Estimates, from a fitted model

For each compound: ML-estimated band gap [eV]; ML-estimated room-temperature thermal conductivity [W/(m K)]; ML-estimated volume per atom [Å³]
Sr3Ge0.05Si0.95O 0.80, 1.0, 25.7
RbTa0.6Au0.4S 1.5, 1.1, 28.1
Cu6 H12 O24 Zr6 3.0, 3.4, 9.52
La2Se2.89S0.11 2.0, 1.1, 27.3
GaAs0.94Sb0.06 1.2, 17, 23.0
CdBi3.8Sb0.2Pb2S9 (space group #12) 1.0, 0.61, 24.9
Ag1 As4 S17 Si1 Y3 2.2, 1.0, 23.5
silver tetraiodozincate (Ag2ZnI4) 3.4, 0.41, 35.1
Br3 La3 O6 W1 3.6, 1.4, 17.25
SiPd2Se6 1.2, 4.7, 23.8
Ca0.99Mg0.01Se 4.1, 9, 26.0
Cs2AgBi0.06Sb0.94Br6 2.1, 0.38, 35.7
Ag2 C2 Cu1 O6 2.6, 1.3, 11.65
AgNbS2O7 3.0, 1.4, 13.74
Hf2MnS2Se2 1.0, 2.3, 21.5
As1.4Sb0.6O3 3.7, 1.7, 16.15
Cd1 In8 S13 2.2, 2.2, 22.8
Au5 Cd8 F1 O15 2.1, 2.4, 13.84
BaIn2SiSe6 2.4, 0.54, 27.9
Bi3 I1 In2 Te7 0.63, 0.51, 33.9
Ba0.97Ca0.03Se3 1.6, 1.0, 28.1
Cd4 Cr1 Fe6 O14 V1 1.8, 3.2, 12.02
K4 S4 Zr1 3.3, 1.3, 30.7
Cu2ZnSnS0.39Se3.61 1.1, 2.5, 22.7